Estimates, from a fitted model

# ML-estimated Debye temperature [K]; ML-estimated melting point [K]; ML-estimated shear modulus G [GPa]; ML-estimated bulk modulus [GPa]
Al0.3In0.7: 164 500 10.5 48
CuRh2Se3.9Te0.1: 196 1200 23.6 100
Ho10.65RuAl2.35: 210 1300 30.1 57
SrCdPd: 199 1100 21.9 53
tetragonal La(InRh)2 (P4/nmm): 198 1500 29.2 100
YP2Ru3: 414 2000 96 200
Sr3Y2Ge3O12: 454 2000 55 110
Mn2.66Co0.5Rh4.5Si2: 355 1600 79 200
BaTiEuAlO6: 487 2100 94 160
SrGeOSe2: 223 1100 19.1 37
RbTbP4S12: 209 930 9.7 19
BaP3: 267 1400 24.4 40
cubic ZnCr0.77Fe1.23O4 (Fd-3m): 550 1800 70 180
Co2WSi: 374 1800 95 260
Mn3Ca2As2O2: 299 1600 45.3 67
Nb0.25Ta0.75S2: 257 1600 32.9 56